Estimated by a model fitted to DFT

At the surrogate r2SCAN+rVV10 level, Cu$_2$GeTe$_3$(010) (Imm2) with a NbSe$_3$(001) (P2$_1$/m) overlayer shows a work of separation of 0.4 J/m².
According to surrogate r2SCAN+rVV10, WC(10$\bar{1}$1) (P$\bar{6}$m2) with an Er(10$\bar{1}$1) (P6$_3$/mmc) overlayer has a work of separation of 3.8 J/m².
According to surrogate r2SCAN+rVV10, P6/mmm MgB2(10-10) on R-3m Sr2NBr(10-14) (remark: this method failed a lab check: work of separation) has a work of separation of 2.2 J/m².
At the surrogate r2SCAN+rVV10 level, Pt$_2$Ge(11$\bar{2}$1) (P$\bar{6}$2m) with a Ti$_2$O(0001) (P$\bar{3}$m1) overlayer shows a work of separation of 5.2 J/m².
According to surrogate r2SCAN+rVV10, Cu$_2$ZnSnS$_4$(100) (I$\bar{4}$) with an Ir$_3$Si(001) (I4/mcm) overlayer (remark: this method failed a lab check: work of separation) has a work of separation of 2.7 J/m².
At the surrogate r2SCAN+rVV10 level, RuAl(110) deposited on Nb$_2$O$_5$(110) (B-type pentoxide structure) (remark: this method failed a lab check: a work of adhesion's change between two substrates) shows a work of separation of 1.3 J/m².
According to surrogate r2SCAN+rVV10, Fd-3m ScNi2(100) on P3221 CaIr2P2(10-10) (remark: this method failed a lab check: work of separation) has a work of separation of 3.3 J/m².
At the surrogate r2SCAN+rVV10 level, Zr$_2$Ni(101) (I4/mcm) with a V$_3$B$_4$(110) (Immm) overlayer shows a work of separation of 4.1 J/m².
At the surrogate r2SCAN+rVV10 level, Hf$_2$Te(001) (C2/m) with a Sr$_2$Nb$_5$O$_9$(001) (P4/mmm) overlayer shows a work of separation of 1.1 J/m².
At the surrogate r2SCAN+rVV10 level, Pt$_3$Si(11$\bar{1}$) (C2/m) with a Pd(110) (Fm$\bar{3}$m) overlayer shows a work of separation of 3.5 J/m².
At the surrogate r2SCAN+rVV10 level, Zn(0001) (P6$_3$/mmc) with a Pd$_3$Sn(111) (Pm$\bar{3}$m) overlayer shows a work of separation of 2 J/m².
According to surrogate r2SCAN+rVV10, Mo$_2$N(100) (I4$_1$/amd) with a SrPd$_5$(10$\bar{1}$0) (P6/mmm) overlayer has a work of separation of 3.4 J/m².
At the surrogate r2SCAN+rVV10 level, HfRu(110) (Pm$\bar{3}$m) with a ZrGe$_2$(021) (Cmcm) overlayer shows a work of separation of 3.1 J/m².
At the surrogate r2SCAN+rVV10 level, TlInSe$_2$(100) (I4/mcm) with an OsAs$_2$(010) (Pnnm) overlayer shows a work of separation of 1 J/m².
According to surrogate r2SCAN+rVV10, P-3m1 Ag2F(10-10) on I-42d AgAlSe2(101) (remark: this method failed a lab check: work of separation) has a work of separation of 1.1 J/m².
At the surrogate r2SCAN+rVV10 level, F-43m SiC(100) on R-3m RbHoSe2(0001) shows a work of separation of 0.3 J/m².